Surrogate-model predictions

cubic CaF2, interstitial fluorine beside interstitial chromium; surrogate HSE06 (remark: shallow levels aren't counted); 0/-1 transition level relative to the CBM (downward): 2.55 eV
zincite (ZnO), Si_O-Sr_Zn pair; estimated HSE06; neutral complex dissociation energy: -0.15 eV
3C-GaP, Mo_Ga-Se_P complex; estimated HSE06 (remark: shallow levels aren't counted); transition level above valence band (+2/+1): 0.66 eV
β-Si3N4, Bi_int carrying total charge +1; ML-HSE06; hopping barrier for long-range diffusion: 0.2 eV
α-Al2O3, Fe interstitial with Y substituting for Al as its nearest neighbour; ML-predicted HSE06; defect-pair binding energy for Y_Al(0) + Fe_i(0) + 2 e⁻ → Y_Al–Fe_i(-2): 0.63 eV
monoclinic HfO2, K on Hf's site next to Re on Hf's site; ML-HSE06 (remark: shallow levels aren't counted); CBM-referenced depth of ε(+4/+3): 5.54 eV
rutile GeO2, B in interstitial configuration with charge +3; ML-HSE06; energy barrier for diffusion (excluding formation): 0.98 eV
diamond cubic Si, Cu_i-Li_i pair; ML-HSE06 (remark: shallow levels aren't counted); ε(+2/+1) measured down from the conduction band edge: 0.54 eV
α-GaN, lithium interstitial beside phosphorus replacing a gallium atom; ML-predicted HSE06; binding energy in the neutral charge state: 0.58 eV
wurtzite BeO, 1NN complex of Si at a site normally held by Be with F occupying one O site; surrogate HSE06; energy lowering upon pairing, F_O(-1) + Si_Be(-2) → F_O–Si_Be(-3): 2.88 eV
monoclinic Ga2O3, Li_Ga-Mn_Ga pair; ML-HSE06 (remark: shallow levels aren't counted); thermodynamic +2/+1 level above the valence band: 0.71 eV
hexagonal La2O3, single As atom replacing O as a nearest neighbour of one N atom in place of a host O atom; ML-estimated HSE06; reaction energy gain for As_O(+3) + N_O(+1) → As_O–N_O(+4): 2.5 eV
Pt, Ga_Pt-V_Pt pair, fcc; surrogate r2SCAN; migration enthalpy: 1.19 eV
CdTe (F-43m), interstitially diffusing F in the -1 charge state, zinc-blende; estimated r2SCAN; energy barrier for diffusion (excluding formation): 0.93 eV
diamond-cubic Ge (Fd-3m), Li_i interstitial next to interstitial N; surrogate HSE06; energy released by the reaction Li_i(+1) + N_i(0) → Li_i–N_i(+1): 0.59 eV
bulk 2H-MoS2, single Li atom replacing Mo next to substitutional Nb on the Mo site; surrogate HSE06; E_B (neutral): 0.4 eV
cubic Sc2O3 (Ia-3), vacant Sc site as a nearest neighbour of an empty Sc lattice site; ML-predicted HSE06 (remark: shallow levels aren't counted); energy of the -3/-4 transition above the valence band top: 2.71 eV
TiC (Fm-3m), Pd_C with a neighbouring V_C, rock-salt; ML-r2SCAN; long-range migration barrier: 4.82 eV
4H-SiC, nearest-neighbor pair of substitutional carbon on the silicon sublattice and silver on the carbon site; estimated HSE06; energy lowering upon pairing, Ag_C(+1) + C_Si(0) → Ag_C–C_Si(+1): 2.35 eV
AlN (aluminum nitride), vanadium interstitial neighboring N-site Se; ML-predicted HSE06 hybrid DFT; binding energy (positive if they attract) (Se_N(+1) + vanadium_i(0) → Se_N–vanadium_i(+1)): 0.48 eV
Si2N2O (Cmc21), complex of interstitial Cr and the S-on-O substitution at nearest-neighbour separation; ML-HSE06 (remark: shallow levels aren't counted); transition level above valence band (+1/0): 3.43 eV
h-BN, Fe_B-Mo_B pair; surrogate HSE06; binding energy (positive if they attract) (Fe_B(-1) + Mo_B(-1) → Fe_B–Mo_B(-2)): 0.5 eV
ZrO2, Co on interstitial sites carrying total charge +2, monoclinic; ML-estimated r2SCAN; hopping barrier for long-range diffusion: 3.08 eV
alpha-quartz SiO2 (P3221), Sc_Si substitution beside P on the Si site; ML-HSE06; charge-neutral pair binding energy: 6.52 eV